Surrogate-model predictions

ML-predicted HSE gives a Ti–Ta defect pair (Ti<sub>Hf</sub>–Ta<sub>Hf</sub>) in hafnium oxide [No. 29] a complex binding energy for (Ta<sub>Hf</sub>–Ti<sub>Hf</sub>)<sup>-2</sup> formed from Ta<sub>Hf</sub><sup>-1</sup> + Ti<sub>Hf</sub><sup>-1</sup> (energy cost of separating the pair) of 0.12 eV.
ML-estimated HSE gives a Ta–C defect pair (Ta<sub>La</sub>–C<sub>O</sub>) in hexagonal lanthanum oxide [No. 164] a complex binding energy for E<sub>F</sub> at the CBM (energy cost of separating the pair) of 0.51 eV.
ML-predicted HSE predicts that a Ga–C defect pair (Ga<sub>P</sub>–C<sub>P</sub>) in zinc-blende indium phosphide [No. 216] has a complex binding energy for neutral pair from neutral constituents (energy cost of separating the pair) of 1.19 eV.
surrogate HSE gives Fe on Al's site next to a vacancy of O in α-Al2O3 [R-3c] a complex binding energy for (Fe<sub>Al</sub>–Va<sub>O</sub>)<sup>-1</sup> formed from Fe<sub>Al</sub><sup>-1</sup> + Va<sub>O</sub><sup>0</sup> (energy cost of separating the pair) of 1.17 eV.
ML-HSE predicts that a Ni–Cu defect pair (Ni<sub>i</sub>–Cu<sub>Si</sub>) in diamond cubic silicon [No. 227] has a complex binding energy for E<sub>F</sub> at the CBM (energy cost of separating the pair) of 0.83 eV.
surrogate HSE gives P on Ga's site next to interstitial Cr in beta-Ga2O3 [C2/m] a complex binding energy for E<sub>F</sub> at the CBM (energy cost of separating the pair) of 1.04 eV.
estimated HSE gives Ca on Si's site next to interstitial Cu in ZrSiO4 [I41/amd] a complex binding energy for E<sub>F</sub> at the VBM (energy cost of separating the pair) of -0.44 eV.
ML-HSE gives a P–Na defect pair (P<sub>Hf</sub>–Na<sub>Si</sub>) in zircon-type hafnium silicate a complex binding energy for E<sub>F</sub> at the CBM (energy cost of separating the pair) of -2.45 eV.
ML-estimated HSE gives a Nb–B defect pair (Nb<sub>Sn</sub>–B<sub>Sn</sub>) in cassiterite (tin dioxide) a complex binding energy for neutral pair from neutral constituents (energy cost of separating the pair) of 2.67 eV.
ML-estimated HSE gives a Cu–vacancy defect pair (Cu<sub>i</sub>–Va<sub>Al</sub>) in zinc-blende aluminum arsenide [No. 216] a complex binding energy for (Va<sub>Al</sub>–Cu<sub>i</sub>)<sup>-1</sup> formed from Va<sub>Al</sub><sup>-2</sup> + Cu<sub>i</sub><sup>+1</sup> (energy cost of separating the pair) of 1.64 eV.
ML-predicted HSE gives a Be–Ag defect pair (Be<sub>i</sub>–Ag<sub>Mo</sub>) in 2H-molybdenum disulfide a complex binding energy for (Ag<sub>Mo</sub>–Be<sub>i</sub>)<sup>0</sup> formed from Ag<sub>Mo</sub><sup>-2</sup> + Be<sub>i</sub><sup>+2</sup> (energy cost of separating the pair) of 2.24 eV.
ML-HSE gives a N–Li defect pair (N<sub>i</sub>–Li<sub>Sc</sub>) in cubic scandium oxide [No. 206] a complex binding energy for (Li<sub>Sc</sub>–N<sub>i</sub>)<sup>+3</sup> formed from Li<sub>Sc</sub><sup>+1</sup> + N<sub>i</sub><sup>+2</sup> (energy cost of separating the pair) of 1.95 eV.
ML-HSE gives a Zn–Li defect pair (Zn<sub>In</sub>–Li<sub>In</sub>) in bixbyite indium oxide a complex binding energy for (Li<sub>In</sub>–Zn<sub>In</sub>)<sup>+2</sup> formed from Li<sub>In</sub><sup>+1</sup> + Zn<sub>In</sub><sup>+1</sup> (energy cost of separating the pair) of 0.83 eV.
ML-estimated HSE gives In on Zr's site next to Si on Hf's site in HfZrO4 [Pc] (an ordered alloy) a complex binding energy for (In<sub>Zr</sub>–Si<sub>Hf</sub>)<sup>+1</sup> formed from In<sub>Zr</sub><sup>0</sup> + Si<sub>Hf</sub><sup>+1</sup> (energy cost of separating the pair) of 0.46 eV.
ML-predicted HSE gives a Ta–Al defect pair (Ta<sub>C</sub>–Al<sub>C</sub>) in 4H-silicon carbide a complex binding energy for (Al<sub>C</sub>–Ta<sub>C</sub>)<sup>+2</sup> formed from Al<sub>C</sub><sup>+1</sup> + Ta<sub>C</sub><sup>+1</sup> (energy cost of separating the pair) of 0.63 eV.
ML-HSE gives a Fe–Be defect pair (Fe<sub>i</sub>–Be<sub>Si</sub>) in zinc-blende Si<sub>0.5</sub>Ge<sub>0.5</sub> [No. 216] (long-range-ordered alloy) a complex binding energy for neutral pair from neutral constituents (energy cost of separating the pair) of 1.62 eV.
ML-predicted HSE gives an O–N defect pair (O<sub>i</sub>–N<sub>i</sub>) in α-gallium nitride a complex binding energy for neutral pair from neutral constituents (energy cost of separating the pair) of 1.19 eV.
ML-predicted HSE predicts that In on Zn's site next to Ni on Zn's site in wurtzite ZnO [P63mc] has a complex binding energy for (In<sub>Zn</sub>–Ni<sub>Zn</sub>)<sup>+1</sup> formed from In<sub>Zn</sub><sup>+1</sup> + Ni<sub>Zn</sub><sup>0</sup> (energy cost of separating the pair) of -0.03 eV.
ML-estimated HSE gives a Zr–Ta defect pair (Zr<sub>Al</sub>–Ta<sub>Al</sub>) in wurtzite aluminum nitride [No. 186] a complex binding energy for (Ta<sub>Al</sub>–Zr<sub>Al</sub>)<sup>+3</sup> formed from Ta<sub>Al</sub><sup>+2</sup> + Zr<sub>Al</sub><sup>+1</sup> (energy cost of separating the pair) of -1 eV.
ML-HSE predicts that a Be–S defect pair (Be<sub>i</sub>–S<sub>O</sub>) in cubic yttrium oxide [No. 206] has a complex binding energy for neutral pair from neutral constituents (energy cost of separating the pair) of 0.37 eV.
ML-predicted HSE gives Re on Si's site next to a vacancy of Si in alpha-quartz SiO2 [P3221] a complex binding energy for (Re<sub>Si</sub>–Va<sub>Si</sub>)<sup>0</sup> formed from Re<sub>Si</sub><sup>0</sup> + Va<sub>Si</sub><sup>0</sup> (energy cost of separating the pair) of 4.31 eV.
estimated HSE predicts that a Mn–C defect pair (Mn<sub>i</sub>–C<sub>P</sub>) in zinc-blende gallium phosphide [No. 216] has a complex binding energy for (C<sub>P</sub>–Mn<sub>i</sub>)<sup>0</sup> formed from C<sub>P</sub><sup>-1</sup> + Mn<sub>i</sub><sup>+1</sup> (energy cost of separating the pair) of 0.82 eV.
ML-HSE predicts that O on Si's site next to a vacancy of N in Si2N2O [Cmc21] has a complex binding energy for neutral pair from neutral constituents (energy cost of separating the pair) of 3.69 eV.
ML-predicted HSE predicts that Mg on Ge's site next to interstitial F in α-quartz GeO2 [P3121] has a complex binding energy for (Mg<sub>Ge</sub>–F<sub>i</sub>)<sup>-1</sup> formed from Mg<sub>Ge</sub><sup>0</sup> + F<sub>i</sub><sup>-1</sup> (energy cost of separating the pair) of 1.27 eV.